## Au₅Cu₅Mg₈Y₂ [P4/mmm]
ML-r²SCAN results
Drude plasma frequency: 5.5 eV

## AsBiLi₂ [I4/mmm], (001) slab
ML-r²SCAN+rVV10 results
γ_surf: 0.5 J/m²

## KO₆PaU [Imma], (101) slab, from the bulk band edges
ML-r²SCAN+rVV10 results
ionization potential (IP): 5.9 eV

## a-Fe-B-P (37 at.% B and 6 at.% P, balance Fe)
ML-r²SCAN results
remark: a learned potential made the glass
ΔEf: 0.0 eV atom⁻¹

## Ca8ScV3O16 [P-1]
ML-r²SCAN+U results
estimated energy gap: 0.7 eV

## As₄BaIr₂O₁₆Sr [P1̄]
ML-r²SCAN+U and HSE06 results
ε(0): 10

## Ru₂P in contact with GaAs(110)
ML-r²SCAN with HSE06 band edges results
remark: this method failed a lab check
n-type SBH: 0.5 eV

## Si covered by Al₀.₉In₀.₁O₀.₉₁N₀.₃₉
ML-r²SCAN with hybrid band edges results
remark: a learned potential made the glass; this method failed a lab check
conduction-band offset ΔEc (Al₀.₉In₀.₁O₀.₉₁N₀.₃₉ relative to Si): 0.5 eV

## largely disordered BaW on amorphous ZrO2
ML-r²SCAN results
remark: a learned potential made the glass; this method failed a lab check
metal gate effective work function: 3.5 eV

## Hg₂P₂O₇·2H₂O [P1̄], silicon at the mercury position
ML-DD-RSH-CAM results
remark: further charges may be stable
(-1/0) thermodynamic transition level above the valence band edge: 5.1 eV

## Ir [Im3̄m], (321) slab
ML-BEEF-vdW, on RPBE's structures results
ΔE_ads of H* (DFT, BEEF-vdW): -0.3 eV

## Bi4(P2Se6)3 [P-1], Br on Se's site, in the growth that favours it most
ML-r²SCAN+rVV10 with HSE06 band edges results
remark: further charges may be stable
formation energy (EF = Eg/2): 0.7 eV

## amorphous Cu67Ti30Hf3 oxide
ML-r²SCAN+rVV10 results
remark: a learned potential made the glass
mass per unit volume: 5.3 g/cm3

## HfS₄₅Ta₁₄Ti₉ [C2/m]
ML-HSE results
estimated energy gap: 0.0 eV

## C₁₃H₉BCl₃N [P1̄]
ML-r²SCAN+rVV10 results
valence-band hole effective mass: 7 m_e

## Co₂La₃Mg₂Ni₄Sn₂ [Pm]
ML-r²SCAN results
estimated energy gap: 0.0 eV

## Sn [I41/amd], dilute Ru solute
ML-r²SCAN results
solution energy E_sol (elemental solute reference): 1.0 eV

## F₆SiZn [R3̄]
ML-r²SCAN results
remark: without LO-TO splitting
maximum zone-center phonon frequency (no LO-TO splitting): 748 1/cm

## BeMnS₂ [P3m1], (112̄0) slab
ML-r²SCAN results
ionization potential (IP): 6.0 eV

## Fe2SnGe [Fm-3m]
ML-r²SCAN results
estimated energy gap: 0.0 eV

## Pmc21 AlInN2(100) [wurtzite (11-20)] on P42/mnm SnO2(100), fit 3
ML-r²SCAN+rVV10 with HSE06 band edges results
VBO (AlInN₂ − SnO₂): 1.6 eV

## C9H20RbN3O2P [P-1]
ML-r²SCAN+rVV10 results
estimated energy gap: 3.7 eV

## interface of InGaAs (In fraction 0.3125) with AlAsP (P fraction 0.6875) (substrate: GaP(001))
ML-HSE06 + spin-orbit coupling results
remark: this method failed a lab check
VBO (In₀.₃₁₂₅Ga₀.₆₈₇₅As − AlAs₀.₃₁₂₅P₀.₆₈₇₅): 1.2 eV

## tetragonal AlInAs₂(001) [zincblende (100)]/rhombohedral GeTe(112̄0)
ML-r²SCAN+rVV10 with HSE06 band edges results
VBO (AlInAs₂ − GeTe): -0.5 eV

## CoSiSr [P6₃/mmc]
ML-r²SCAN, quasi-harmonic to first order results
direction-averaged linear expansion coefficient αL(300 K) computed with the r2SCAN functional: 12 ×10⁻⁶ K⁻¹

## amorphous Si61Ti35Ge4 oxide
ML-r²SCAN with HSE06's shift results
remark: a learned potential made the glass; this method failed a lab check
estimated optical band gap (Tauc): 4.7 eV

## Fe₂Ta₃Zr [Fmm2]
ML-r²SCAN results
incompressibility: 176 GPa

## Pnma SrCO3(100) on R-3m Sb2Te3(0001), fit 2
ML-r²SCAN+rVV10 with HSE06 band edges results
VBO (SrCO₃ − Sb₂Te₃): -2.5 eV

## La₂PRu₂Si₂ [C2/m]
ML-r²SCAN results
G: 57 GPa

## GaIn₅S₄ [I4/m]
ML-r²SCAN results
estimated energy gap: 0.0 eV

## interface of InAs with In₀.₈₁₂₅Al₀.₁₈₇₅As₀.₆₂₅Sb₀.₃₇₅ (substrate: InP(001))
ML-HSE06 + spin-orbit coupling results
remark: this method failed a lab check
VBO (InAs − In₀.₈₁₂₅Al₀.₁₈₇₅As₀.₆₂₅Sb₀.₃₇₅): -0.4 eV

## amorphous Si93Ta7 oxide
ML-r²SCAN+rVV10 results
remark: a learned potential made the glass
ΔEf: -3.0 eV atom⁻¹